Estimates for ideal, clean interfaces

Compound  Functional  Remark  Work of separation [J/m²]
hexagonal Ru2B3(10-10) with a tetragonal Ta3B2(110) overlayer  ML-predicted r2SCAN+rVV10  -  5.59
CrB-type NiB(111) with an orthorhombic Ru2Si(100) overlayer  ML-predicted r2SCAN+rVV10  -  4.29
orthorhombic BaZnOS(110) with an orthorhombic Pd2B(110) overlayer  ML-predicted r2SCAN+rVV10  this method failed a lab check: work of separation  1.58
Pmmn Ag3Sn(100) on Cmmm BiTi8O7(010)  ML-predicted r2SCAN+rVV10  -  1.46
rhombohedral RbLaO2(0001) with a tetragonal PdHg(110) overlayer  ML-predicted r2SCAN+rVV10  this method failed a lab check: work of separation  0.39
monoclinic SrBi2O4(100) with a tetragonal Cu2ZnSiTe4(001) overlayer  ML-predicted r2SCAN+rVV10  -  0.38
cubic Cs2PbCl6(100) with a pyrochlore Gd2Ti2O7(100) overlayer  ML-predicted r2SCAN+rVV10  -  0.75
cubic CdSe(100) with a cubic Ir3Ge7(100) overlayer  ML-predicted r2SCAN+rVV10  this method failed a lab check: work of separation  1.1
monoclinic LuNbO4(010) with a hexagonal LaCu2(0001) overlayer  ML-predicted r2SCAN+rVV10  this method failed a lab check: work of separation  1.2
Pnma Co2Si(101) on Pmmn TaNi3(100)  ML-predicted r2SCAN+rVV10  -  4.91
trigonal CaMg2N2(10-11) with a sillenite Bi12SiO20(110) overlayer  ML-predicted r2SCAN+rVV10  -  1.2
cubic CuCl(110) with a cubic CdTe(110) overlayer  ML-predicted r2SCAN+rVV10  -  0.2
hexagonal CaP(10-10) with a rhombohedral RbLaO2(10-14) overlayer  ML-predicted r2SCAN+rVV10  -  1.01
cubic LaSn3(110) with a cubic HfC(100) overlayer  ML-predicted r2SCAN+rVV10  -  1.57
fcc Pd(100) with a hexagonal Pt2Si3(0001) overlayer  ML-predicted r2SCAN+rVV10  -  4.29
L12 VRh3(100) with a tetragonal Ta2B(101) overlayer  ML-predicted r2SCAN+rVV10  -  5.07
L12 CuAu3(100) with a cubic ZrIr3(111) overlayer  ML-predicted r2SCAN+rVV10  -  3.62
hexagonal NiSb(10-10) with a hexagonal YCu5(11-21) overlayer  ML-predicted r2SCAN+rVV10  -  2.01
I4/mmm In(101) on P6/mmm YCu5(10-10)  ML-predicted r2SCAN+rVV10  -  2.13
I-42d CuInS2(101) on F-43m ZnSe(110)  ML-predicted r2SCAN+rVV10  -  0.39
cubic Ir(100) with a bcc Na(100) overlayer  ML-predicted r2SCAN+rVV10  -  2.09
Fm-3m ZrB12(111) on Pm-3m YMg(100)  ML-predicted r2SCAN+rVV10  -  4.41
rhombohedral ZnTiO3(10-14) with a fcc Cu(111) overlayer  ML-predicted r2SCAN+rVV10  this method failed a lab check: work of separation  1.06
cubic Cu3VS4(110) with a fcc Co(110) overlayer  ML-predicted r2SCAN+rVV10  this method failed a lab check: work of separation  2.15
Pm-3m BaMoO3(100) on R-3 Mo3Te4(01-12)  ML-predicted r2SCAN+rVV10  -  0.89
rhombohedral MgAl2Se4(0001) with a cubic C(111) overlayer  ML-predicted r2SCAN+rVV10  -  2.16
I4/mmm TiGa3(112) on Fm-3m LuS(100)  ML-predicted r2SCAN+rVV10  -  1.93
tetragonal TiAl3(001) with an α-Ga(001) overlayer  ML-predicted r2SCAN+rVV10  -  2.9
tetragonal Ir3Si(001) with a tetragonal TiH2(101) overlayer  ML-predicted r2SCAN+rVV10  -  4.04
cubic TiW(110) [bcc (110)] with a cubic LaSe(100) overlayer  ML-predicted r2SCAN+rVV10  -  1.97
hexagonal Ta2GaC(0001) with a tetragonal Ti5Se4(100) overlayer  ML-predicted r2SCAN+rVV10  -  2.13
R-3m RbTbS2(10-14) on P42/mnm TiO2(100)  ML-predicted r2SCAN+rVV10  -  0.66